Task: estimate the ML-r2SCAN+rVV10 result for Nd2InBi2S6I3 (C2/m).
Answer: hole eff. mass 1.5 m₀

Q: What does ML-r2SCAN+U give for Ac2FeInSe6 (C2/m)?
A: The hole eff. mass is 0.7 m₀.

Q: What does ML-DFT (r2SCAN) give for KNaMoO4 (Amm2)?
A: The hole eff. mass is 5 m₀.

Q: What does ML-r2SCAN+rVV10 give for Ba2MnTeSe2 (Pnma)?
A: The hole eff. mass is 2.0 m₀.

Task: estimate the ML-r2SCAN+rVV10 result for CsAlBr4 (Pnma).
Answer: hole eff. mass 4 m₀

Task: estimate the ML-DFT (r2SCAN) result for LiAcPH (P3m1).
Answer: hole eff. mass 0.8 m₀

Task: estimate the ML-r2SCAN+rVV10 result for Dy12Ge5S28 (Cmc2_1).
Answer: hole eff. mass 2.8 m₀

Q: What does ML-DFT (r2SCAN) give for CuNbF7 (P2_1/m)?
A: The hole eff. mass is 27 m₀.

Q: What does ML-HSE06 with spin-orbit coupling where it matters, averaged at 300 K, over all directions give for Ga2Cu2Si5GeP2O8 (P3m1)?
A: The average effective mass of holes with the HSE06 hybrid functional is 0.9 m₀.

Q: What does ML-r2SCAN+rVV10 give for Fr2Cd2BiSbCl12 (P1)?
A: The hole eff. mass is 5 m₀.

Q: What does ML-r2SCAN+U+rVV10 give for RbLiMnCl4 (P2_1/m)?
A: The hole eff. mass is 3 m₀.

Task: estimate the ML-DFT (r2SCAN) result for RbLa(NH2)4 (Cc).
Answer: hole eff. mass 6 m₀

Q: What does ML-r2SCAN+rVV10 give for B14H12CuN6NiO2 (C2/c)?
A: The hole eff. mass is 10 m₀.

Q: What does ML-DFT (r2SCAN) give for Ca3MnC3Br4 (P2_1/m)?
A: The hole eff. mass is 4 m₀.

Task: estimate the ML-r2SCAN+U result for NaMnSbPdO6 (P2_12_12_1).
Answer: hole eff. mass 8 m₀

Q: What does ML-r2SCAN+U give for UV3H10 (Fmm2)?
A: The hole eff. mass is 6 m₀.